Machine-learning estimates, not calculations

Al(111) (Fm-3m) deposited on BaGeO3(001) (P212121)
functional: ML-r²SCAN+rVV10
remark: this method failed a lab check: work of separation
work of separation: 0.94 J/m²

Rh(100) (Fm-3m) deposited on Cd2GeAs4(001) (Pnma)
functional: ML-r²SCAN+rVV10
remark: this method failed a lab check: work of separation
work of separation: 2.72 J/m²

CrB(010) (Cmcm) deposited on LuPd(111) (Pm-3m)
functional: ML-r²SCAN+rVV10
work of separation: 3.37 J/m²

V(110) on top of ScB2(10−11)
functional: ML-r²SCAN+rVV10
remark: this method has passed no lab check, and failed one on pairs that react
work of separation: 4.02 J/m²